Values estimated by a neural network (not first-principles results):

According to ML-r2SCAN, Sr7YAl8B32 (Cmm2) has an intrinsic resistivity at 300 K of 16.6 μΩ cm. According to ML-r2SCAN with HSE06 band edges, the VIr/AlGaN2 (000-1) interface (remark: this method failed a lab check) has a barrier height Φ_Bn of 1.55 eV. According to ML-r2SCAN with HSE06 band edges, N on the S site in Mg2ZnSiSe2S2 (C2) (remark: further charges may be stable) has a (0/−1) acceptor level above the valence band of 0.52 eV. At the ML-r2SCAN level, Sc and Mg on each other's sites in MgSc3Ga2 (P-4m2) (charge: 0) shows an antisite pair formation energy (nearby sites) of 0.20 eV. At the ML-r2SCAN level, NaZnSb (F-43m) (remark: without LO-TO splitting) shows a highest Γ-point phonon frequency of 177 cm-1. According to ML-r2SCAN+rVV10, Sr3LaScS6 (R-3c) has an effective mass of a hole (m*_h) of 1.44 m_0. At the ML-r2SCAN+rVV10 with HSE06 band edges level, the orthorhombic perovskite-type LaInO3 (010)–TiN (001) interface shows a barrier height Φ_Bn of 1.00 eV. At the ML-r2SCAN level, a (110)-oriented surface of TiCoZn2 (F-43m) shows a r2SCAN-calculated adsorption energy E_ads for NH3 of -1.26 eV. At the ML-r2SCAN level, PrHg2TePd3O9 (P-3) (remark: 4f levels left out) shows a predicted electronic band gap of 0.00 eV. According to ML-r2SCAN+rVV10, the orthorhombic PtGeSe (010)/tetragonal KN3 (001) interface (remark: this method failed a lab check) has a W_sep of 0.37 J/m2. At the ML-PBEsol level, W3O6(As2O7) (P-62m) shows a formation energy from the elements of -1.77 eV/atom. According to ML-r2SCAN on a learned potential's paths, Ni_i diffusion in LaFeNi2 (P2_1/m) (path: the easiest) has a migration barrier of 0.56 eV. At the ML-r2SCAN level, the (001) surface of NbW3Mo2 (Imma) shows a work function φ of 4.61 eV. According to ML-r2SCAN, KGa5 (P6/mmm) has a shear modulus G of 16.9 GPa. According to ML-r2SCAN+U, CoCF6 (R-3) has a conduction-band effective mass of 41 m_0. At the ML-r2SCAN level, Sb(SeO3)Cl (Pnma) (remark: without LO-TO splitting) shows a highest Γ-point phonon frequency of 849 cm-1. According to ML-r2SCAN, Cs10PbAu6IBr5 (P2_1/c) (temperature: 300) has a mean κ_lat at 300 K with no phonon–isotope scattering (r2SCAN phonon BTE) of 0.240 W/(m K). At the ML-r2SCAN with HSE06's shift level, amorphous Al31La31Cu22Ba16 oxide (remark: a learned potential made the glass; this method failed a lab check) shows a predicted Tauc gap of 4.27 eV. According to ML-r2SCAN+rVV10 with HSE06 band edges, the tetragonal MoSi2 (101)/rhombohedral Ga2O3 (0001) interface (remark: this method failed a lab check) has a barrier height Φ_Bn of 0.87 eV. According to ML-r2SCAN+rVV10, amorphous Nb2O5-HfO2-TeO2 (31.6 mol% Nb2O5 and 25 mol% TeO2, balance HfO2) (remark: a learned potential made the glass) has a Young modulus of 81 GPa. According to an ML model of a dielectric-dependent hybrid + spin-orbit coupling, the interface of PbZr0.5Ti0.5O3 with La0.5Y0.5ScO3, coherently strained to (001)-oriented BaSnO3 (remark: this method failed a lab check) has a conduction band lineup (La0.5Y0.5ScO3 measured from PbZr0.5Ti0.5O3) of 2.01 eV. At the ML-r2SCAN level, a (0001)-oriented surface of Sn2TaO6 (P-31c) shows a surface energy γ of 0.24 J/m2. According to ML-r2SCAN with HSE06 band edges, interstitial Li in Ag3PSe4 (Pmn2_1) (in the growth that favours it most) (remark: further charges may be stable) has a formation energy with the Fermi level at midgap of 0.71 eV. According to ML-r2SCAN, a (101)-oriented surface of K2LiTa6O12(NO4)3 (P1) has a surface energy γ of 0.59 J/m2. At the ML-r2SCAN with HSE06's shift level, amorphous Ge23Sb71Te6 (remark: a learned potential made the glass; this method failed a lab check) shows a predicted Tauc gap of 0.27 eV. At the ML-r2SCAN level, a (111)-oriented surface of CeCuAgIn (F-43m) shows a work function φ of 3.79 eV. At the ML-r2SCAN+rVV10 level, BaCu2InBi (I-4m2) shows a shear modulus G of 25.5 GPa. According to ML-r2SCAN+rVV10 with HSE06 band edges, monolayer ZrSe2 in contact with VTe2 (remark: this method failed a lab check) has a barrier height Φ_Bn of 0.24 eV. At the ML-r2SCAN level, the Ta–Rh exchange defect in TaRh3 (Pm-3m) (charge: 0) shows an antisite pair formation energy (nearby sites) of 2.97 eV. According to ML-r2SCAN+U and PBEsol+U, Ir2Cr4O9 (Pbam) has an electronic contribution to the dielectric constant of 9.5. At the ML-r2SCAN level, the (10-10) surface of Fe3Al2O2N (P-3m1) shows a work function φ of 4.14 eV. According to ML-r2SCAN, amorphous MgO-Al2O3-SiO2 (22 mol% Al2O3 and 14.6 mol% SiO2, balance MgO) (remark: a learned potential made the glass) has a per-atom formation energy of -2.97 eV/atom.